# A fitted model's guesses for materials that may not exist

With ML-RPBE, we obtain for CrN(10-10) in No. 187 an energy of carbon adsorption with the revised Perdew–Burke–Ernzerhof (RPBE) functional of 2.6 eV.
With ML-r2SCAN with HSE06 band edges, we obtain for an O vacancy defect in Mg3Ca3Te2O12 in No. 230 (remark: further charges may be stable) a donor level (+/0) above Ev of 2.5 eV.
Calculations on the Mo2N/O-terminated diamond (111) metal-semiconductor junction with ML-r²SCAN yield an areal energy density of the interface of -3.8 J/m².
With ML-HSE06 + SOC, we obtain for GaAs0.25Sb0.75/In0.6875Al0.125Ga0.1875As on In0.25Ga0.75As(001) (remark: this method failed a lab check) a valence band offset ΔEv (positive if lower in In0.6875Al0.125Ga0.1875As) of 0.7 eV.
With ML-r2SCAN and r2SCAN+rVV10, we obtain for Sn7Hf5O24 in No. 1 a static dielectric constant ε0 of 16.
Calculations on the Cu2As4O3Cl2 bilayer with ML-r2SCAN+rVV10 (remark: this method failed a lab check) yield an interfacial work of separation of 0.30 J/m².
Calculations on MoSi2N4 monolayer on an As (01-12) electrode with ML-r2SCAN+rVV10 with HSE06 band edges (remark: this method failed a lab check) yield an electron Schottky barrier of 0.8 eV.
Calculations on V3AlNaO8 in No. 166 with ML-r2SCAN+U yield an estimated band-gap energy of 1.1 eV.
Calculations on ZrYF7 in No. 4 with ML-r2SCAN0 yield a static dielectric constant ε0 of 7.
With ML-r²SCAN, we obtain for GeTeO5 in P21/c a r2SCAN electronic dielectric constant of 3.9.
Calculations on Cl-doped Ag at 800 K with ML-r²SCAN yield a GB segregation free energy of -0.5 eV.
With ML-r²SCAN, we obtain for the (100) surface of AgMgTi2TaC2O3 in P21/m a surface energy γ of 0.8 J/m².
Calculations on Nb0.91Ge0.09O2.45 glass with ML-r2SCAN+rVV10 (remark: a learned potential made the glass) yield a modulus of elasticity in tension of 63 GPa.
Calculations on V2RaO6(112) in No. 62 (from the bulk band edges) with ML-HSE06 yield an ionization potential (IP) of 8.3 eV.
With ML-HSE06, we obtain for Nb2Ta2CaGeO12 in No. 9 an ε∞ of 4.8.
Calculations on Te2Ir5GaSi2 in No. 127 with ML-r²SCAN yield an estimated band-gap energy of 0.0 eV.